Ni8RuSe8 (Fm-3m), Ni and Ru on each other's sites, charge: 0 by ML-DFT (r2SCAN) -> energy to exchange two nearby atoms 0.91 eV
rhombohedral Zn3Au4Mg (R-3m), Zn–Au antisite pair, charge: 0 by ML-DFT (r2SCAN) -> energy to exchange two nearby atoms 0.20 eV
cubic AlTaCu2 (Fm-3m), Ta–Cu antisite pair, charge: 0 by ML-DFT (r2SCAN) -> energy to exchange two nearby atoms 1.93 eV
Rh2Ni (Pnma), Rh and Ni on each other's sites, charge: 0 by ML-DFT (r2SCAN) -> energy to exchange two nearby atoms 0.02 eV
Na3Co4As4 (I-43m), Co and Na on each other's sites, charge: 0 by ML-DFT (r2SCAN) -> energy to exchange two nearby atoms 2.58 eV
tetragonal Zn8Cu4La (I4/mmm), Zn–Cu antisite pair, charge: 0 by ML-DFT (r2SCAN) -> energy to exchange two nearby atoms 0.05 eV
La4O3N (Pm-3m), La and N on each other's sites, charge: 0 by ML-DFT (r2SCAN) -> energy to exchange two nearby atoms 8.07 eV
tetragonal Cu3YGe2 (P4/nmm), Y–Cu antisite pair, charge: 0 by ML-DFT (r2SCAN) -> energy to exchange two nearby atoms 3.22 eV
orthorhombic Ti2HfN (Cmmm), Ti–Hf antisite pair, charge: 0 by ML-DFT (r2SCAN) -> energy to exchange two nearby atoms 0.65 eV
orthorhombic AlPa2C2 (Cmcm), Al–C antisite pair, charge: 0 by ML-DFT (r2SCAN) -> energy to exchange two nearby atoms 3.46 eV
orthorhombic Ra2SiS4 (Pnma), Si–S antisite pair, charge: 0 by ML-r2SCAN+rVV10 -> energy to exchange two nearby atoms 6.01 eV
cubic Cu10In8Sc7Y7 (F-43m), Sc–Cu antisite pair, charge: 0 by ML-DFT (r2SCAN) -> energy to exchange two nearby atoms 1.46 eV
orthorhombic Rh5Ir3Y2 (Ibam), Ir–Rh antisite pair, charge: 0 by ML-DFT (r2SCAN) -> energy to exchange two nearby atoms -0.10 eV
triclinic Pb2Ce2Ra3BaO12 (P-1), Ce–Pb antisite pair, charge: 0 by ML-DFT (r2SCAN) -> energy to exchange two nearby atoms 0.09 eV
cubic RhCu3 (Pm-3m), Rh–Cu antisite pair, charge: 0 by ML-DFT (r2SCAN) -> energy to exchange two nearby atoms 0.24 eV
cubic AlPd (Pm-3m), Al–Pd antisite pair, charge: 0 by ML-DFT (r2SCAN) -> energy to exchange two nearby atoms 2.11 eV
Li4AlRh3O8 (R-3m), Al and Rh on each other's sites, charge: 0 by ML-DFT (r2SCAN) -> energy to exchange two nearby atoms 0.09 eV
monoclinic Tl2Ge2O7 (C2/m), Ge–Tl antisite pair, charge: 0 by ML-DFT (r2SCAN) -> energy to exchange two nearby atoms 2.23 eV
orthorhombic Sr6Ba5 (Immm), Sr–Ba antisite pair, charge: 0 by ML-DFT (r2SCAN) -> energy to exchange two nearby atoms -0.12 eV
Y6As5Se (C2/m), As and Y on each other's sites, charge: 0 by ML-DFT (r2SCAN) -> energy to exchange two nearby atoms 9.03 eV
cubic Zn3Fe2Si (Fd-3m), Zn–Si antisite pair, charge: 0 by ML-DFT (r2SCAN) -> energy to exchange two nearby atoms 0.76 eV
cubic AlGa7As8 (F-43m), Al–Ga antisite pair, charge: 0 by ML-DFT (r2SCAN) -> energy to exchange two nearby atoms -0.05 eV
tetragonal Al2SbAs (P-4m2), As–Sb antisite pair, charge: 0 by ML-r2SCAN+rVV10 -> energy to exchange two nearby atoms -0.22 eV
orthorhombic Fe4P3 (Cmcm), P–Fe antisite pair, charge: 0 by ML-DFT (r2SCAN) -> energy to exchange two nearby atoms 3.37 eV